According to ML-DFT-r2SCAN, the S_Be–Be_S double antisite in BeS2 (Pa-3) (charge: 0) has a close anti-site pair energy of 4.7 eV.

According to ML-DFT-r2SCAN, Ga and Mg on each other's sites in MgGa2O4 (Fd-3m) (charge: 0) has a close anti-site pair energy of 0.6 eV.

At the ML-DFT-r2SCAN level, Ag and Ge on each other's sites in Ba2Mn3AgGe4 (P-4m2) (charge: 0) shows a close anti-site pair energy of 0.3 eV.

According to ML-DFT-r2SCAN, the Mn_Rh–Rh_Mn double antisite in Mn3In2SiRh3 (P2/m) (charge: 0) has a close anti-site pair energy of 0.4 eV.

According to ML-DFT-r2SCAN, the Au_Al–Al_Au double antisite in Au2CuAl7Nb2Y2 (P2/m) (charge: 0) has a close anti-site pair energy of 0.7 eV.

At the ML-DFT-r2SCAN level, Co and Ge on each other's sites in MnCo2Ge2 (I4/mmm) (charge: 0) shows a close anti-site pair energy of 1.9 eV.

According to ML-DFT-r2SCAN, the Mo_Si–Si_Mo double antisite in MoYSi (Pnma) (charge: 0) has a close anti-site pair energy of 2.9 eV.

At the ML-DFT-r2SCAN level, Al and Fe on each other's sites in Fe3Al (I4/mcm) (charge: 0) shows a close anti-site pair energy of 0.3 eV.

At the ML-DFT-r2SCAN level, the Sn_Ge–Ge_Sn double antisite in SnGe2Se3 (P3m1) (charge: 0) shows a close anti-site pair energy of -0.1 eV.

At the ML-DFT-r2SCAN level, the W_C–C_W double antisite in W10Ge2C9 (P-6m2) (charge: 0) shows a close anti-site pair energy of 7.6 eV.

At the ML-DFT-r2SCAN level, the P_S–S_P double antisite in Ca2P2S6 (P21/c) (charge: 0) shows a close anti-site pair energy of 4.1 eV.

At the ML-DFT-r2SCAN level, the Ge_Sb–Sb_Ge double antisite in Sc4Hf6Ge11Sb (P-4m2) (charge: 0) shows a close anti-site pair energy of 0.0 eV.